formula	symmetry	functional	refractive index at 589 nm (across c)
praseodymium oxide bromide	P4/nmm, no. 129	ML-r2SCAN shifted to the HSE06 gap	2.1
SrHgPF	P4/nmm, no. 129	ML-r2SCAN shifted to the HSE06 gap	3.5
Ba2MgHf2O7	P-421m	ML-r2SCAN shifted to the HSE06 gap	1.9
CaMg2Se2	P-3m1	ML-r2SCAN+rVV10 shifted to the HSE06 gap	2.8
NaWAsO6	P3m1, no. 156	ML-r2SCAN shifted to the HSE06 gap	2.1
BaMnO2	I-42d, no. 122	ML-r2SCAN+U shifted to the HSE06 gap	2.1
hexagonal samarium(III) oxide	P-3m1, no. 164	ML-r2SCAN shifted to the HSE06 gap	2.1
LiIn5Se8	P-42m	ML-r2SCAN shifted to the HSE06 gap+SOC	2.8
NiPd3O8	R-3m, no. 166	ML-r2SCAN+rVV10 shifted to the HSE06 gap	3.3
MgCdZn2S4	I-42m, no. 121	ML-r2SCAN shifted to the HSE06 gap	2.3
K3AgSe2	R-3c, no. 167	ML-r2SCAN+rVV10 shifted to the HSE06 gap	1.9
Ag2CrS4	P6_3, no. 173	ML-r2SCAN+rVV10 shifted to the HSE06 gap	3.4
sodium indate	R-3m, no. 166	ML-r2SCAN shifted to the HSE06 gap	1.9
PbCdO2	R-3m, no. 166	ML-r2SCAN shifted to the HSE06 gap	2.7
RbBiMgBr6	P312, no. 149	ML-r2SCAN shifted to the HSE06 gap+SOC	2.1
Sr3Mn2Cu2As4	P-3m1, no. 164	ML-r2SCAN shifted to the HSE06 gap	4.1
KSrAs	P4/nmm, no. 129	ML-r2SCAN+rVV10 shifted to the HSE06 gap	2.9
Tl3Al9O2S13	P-6	ML-r2SCAN shifted to the HSE06 gap	2.3
Sr3Li2Fe2O5S2	I4/mmm, no. 139	ML-r2SCAN shifted to the HSE06 gap	2.3
SrAg2S2	I4/mmm, no. 139	ML-r2SCAN shifted to the HSE06 gap	2.8
ScAg2FeO4	P-3m1, no. 164	ML-r2SCAN+U shifted to the HSE06 gap	2.6
CeYO2I2	P4mm, no. 99	ML-r2SCAN+rVV10 shifted to the HSE06 gap	2.0
Cu6As2W3Se15	I-42m, no. 121	ML-r2SCAN+rVV10 shifted to the HSE06 gap	3.8
Hg2FeO3F	P4/nmm, no. 129	ML-r2SCAN+U shifted to the HSE06 gap	2.4